Estimated by a model fitted to DFT

- TiTc(111) (Pm-3m)/NbSb2(10-1) (C2/m) junction: surrogate r2SCAN+rVV10 work of separation 3.51 J/m²
- Pt2Ge(10-10) (P-62m)/Ti5Se4(110) (I4/m) junction: surrogate r2SCAN+rVV10 work of separation 1.96 J/m²
- Nb(111) (Im-3m)/Sc5Ge3(0001) (P6_3/mcm) junction: surrogate r2SCAN+rVV10 work of separation 3.69 J/m²
- Zr5Si3(0001) (P6_3/mcm)/La(111) (Fm-3m) junction: surrogate r2SCAN+rVV10 work of separation 2.53 J/m²
- R-3m KTbS2(10-14) on Pnma BaH2(100): surrogate r2SCAN+rVV10 work of separation 0.87 J/m²
- Hf5Al3N(10-10) (P6_3/mcm)/ZnAl2S4(110) (Fd-3m) junction: surrogate r2SCAN+rVV10 (remark: this method failed a lab check: work of separation) work of separation 1.55 J/m²
- NaBr(100) (Fm-3m)/SrMoO4(001) (I4_1/a) junction: surrogate r2SCAN+rVV10 work of separation 0.31 J/m²
- Zr(0001) coating on C(001) (diamond structure): surrogate r2SCAN+rVV10 (remark: this method failed its lab check) work of separation 4.46 J/m²
- TbZn(110) (Pm-3m)/SrZrN2(10-14) (R-3m) junction: surrogate r2SCAN+rVV10 (remark: this method failed a lab check: work of separation) work of separation 1.6 J/m²
- C2/c Y2MoO6(100) on Cmc21 Ca3Ti2O7(100): surrogate r2SCAN+rVV10 work of separation 1.35 J/m²
- AlB2(10-11) (P6/mmm)/CdSe(10-10) (P6_3mc) junction: surrogate r2SCAN+rVV10 (remark: this method failed a lab check: work of separation) work of separation 0.81 J/m²
- P6/mmm NbB2(11-20) on I4/mcm Cr5B3(001): surrogate r2SCAN+rVV10 work of separation 5.16 J/m²
- GeO2(100) (P4_2/mnm)/NaYS2(10-14) (R-3m) junction: surrogate r2SCAN+rVV10 work of separation 0.41 J/m²
- LiTl(100) (Pm-3m)/TlCl(100) (Pm-3m) junction: surrogate r2SCAN+rVV10 (remark: this method failed a lab check: work of separation) work of separation 0.48 J/m²
- C2/m NbAs2(10-1) on Pbam Ti9Se2(010): surrogate r2SCAN+rVV10 work of separation 1.9 J/m²
- TiN(100) (Fm-3m)/SrSn(111) (Cmcm) junction: surrogate r2SCAN+rVV10 work of separation 0.84 J/m²
- Nb(100) (Im-3m)/Nb3Se4(10-10) (P6_3/m) junction: surrogate r2SCAN+rVV10 work of separation 2.36 J/m²
- AgMg(110) coating on Hf-terminated HfB2(0001) (aluminium diboride structure): surrogate r2SCAN+rVV10 (remark: this method has passed no lab check, and failed one on pairs that react) work of separation 3.01 J/m²
- Pnma NiGe(001) on P63/mmc Co(10-10): surrogate r2SCAN+rVV10 work of separation 3.11 J/m²
- F-43m CuI(110) on P2/c InTaO4(110): surrogate r2SCAN+rVV10 work of separation 0.47 J/m²
- Fd-3m LaRh2(100) on P63/mmc Hf(0001): surrogate r2SCAN+rVV10 work of separation 4.14 J/m²
- ScGe(001) (Cmcm)/RbO(011) (Immm) junction: surrogate r2SCAN+rVV10 (remark: this method failed a lab check: work of separation) work of separation 0.39 J/m²
- Ca(111) coating on SrMoO4(001) (scheelite structure): surrogate r2SCAN+rVV10 (remark: this method failed a lab check: a work of adhesion's change between two substrates) work of separation 1.27 J/m²
- Ir(001) coating on K-terminated KMgF3(001) (cubic perovskite structure): surrogate r2SCAN+rVV10 (remark: this method failed a lab check: a work of adhesion's change between two substrates) work of separation 0.42 J/m²